Predictions of a model fitted to DFT for possibly hypothetical materials (not calculations).

tin(II) iodide (SnI₂) (No. 38), iodine vacancy hopping, ion charge: -1, path: the easiest by ML-HSE06 on a learned potential's paths -> Em 0.4 eV
GaBMo₂P₂ (No. 62) by ML-r2SCAN meta-GGA -> estimated bandgap energy 0.0 eV
amorphous SiO₂-GeO₂-CaO (molar ratio 60:31:9) by ML-r2SCAN+rVV10 (remark: a learned potential made the glass) -> E_form -2.6 eV per atom
stack with a mixed oxide of silver (75%) and tantalum (25%) between amorphous SiO₂ and amorphous HfO₂ by ML-r2SCAN meta-GGA (remark: a learned potential made the glass; this method failed a lab check; the HfO2 is largely crystalline) -> shift in threshold voltage -0.86 V
Ni₂Ge₃O₈ (No. 12), for T = 300 K by ML-r2SCAN+U -> isotopically pure κph 19 W/mK
GaSb/InP₀.₁₈₇₅As₀.₈₁₂₅ heterojunction, coherently strained to (001)-oriented GaSb by ML-HSE06 + spin-orbit coupling (remark: this method failed a lab check) -> hole barrier from GaSb into InAs₀.₈₁₂₅P₀.₁₈₇₅ 0.6 eV
Sr₃Nb₂O₈ (0001) (No. 166), from the bulk band edges by ML-HSE06 hybrid DFT -> valence band maximum below the vacuum level 5.4 eV
dititanium carbide (Ti₂C) (No. 227), V_C⁰, C-rich growth conditions by ML-r2SCAN meta-GGA -> formation energy E_f 3.2 eV
KTaO3/PbSnO3 on Ba0.5Sr0.5Zr0.75Hf0.25O3(001) by an ML model of a dielectric-dependent hybrid + spin-orbit coupling (remark: this method failed a lab check) -> hole barrier from KTaO₃ into PbSnO₃ -0.3 eV
Ti₃₁S₃₂ (No. 8) by ML-vdW-DF-cx -> estimated bandgap energy 0.0 eV
La0.5Y0.5Ga0.5Lu0.5O3/KTa0.5Nb0.5O3 on PrScO3(001) by an ML model of a dielectric-dependent hybrid + spin-orbit coupling (remark: this method failed a lab check) -> electron barrier from La₀.₅Y₀.₅Ga₀.₅Lu₀.₅O₃ into KTa₀.₅Nb₀.₅O₃ -3.3 eV
Ca₂CdTe₃ (No. 9), V_Te⁰, Te-rich growth conditions by ML-r2SCAN+rVV10 -> formation energy E_f 3.0 eV